Y5Bi3 (space group No. 62) was studied in ML-r²SCAN, quasi-harmonic to first order, where its mean linear thermal expansion coefficient at room temperature from r2SCAN equals 13 10⁻⁶/K.
La2H4Se (space group No. 166) was studied in ML-r²SCAN, quasi-harmonic to first order, where its mean linear thermal expansion coefficient at room temperature from r2SCAN equals 13 10⁻⁶/K.
Sr3In2Ga4Ge2As10 (space group No. 15) was studied in ML-r²SCAN+rVV10, quasi-harmonic to first order, where its mean linear thermal expansion coefficient at room temperature from r2SCAN equals 10 10⁻⁶/K.
Within ML-r²SCAN, Co4AlSi3 (space group No. 146) is found to have a direction-averaged coefficient of linear thermal expansion (CLTE) at room temperature of 9 10⁻⁶/K.
Rb4ZnCdHg2F12 (space group Imm2) was studied in ML-r²SCAN, quasi-harmonic to first order, where its mean linear thermal expansion coefficient at room temperature from r2SCAN equals 15 10⁻⁶/K.
Within ML-r²SCAN, quasi-harmonic to first order, Sc24Al8Ni3Rh (space group No. 189) is found to have a mean linear thermal expansion coefficient at room temperature from r2SCAN of 11 10⁻⁶/K.
Within ML-r²SCAN, Y3Ni2C2N3 (space group I4/mmm) is found to have a direction-averaged coefficient of linear thermal expansion (CLTE) at room temperature of 9 10⁻⁶/K.
Zr2Co2SbP (space group No. 2) was studied in ML-r²SCAN, where its direction-averaged coefficient of linear thermal expansion (CLTE) at room temperature equals 9 10⁻⁶/K.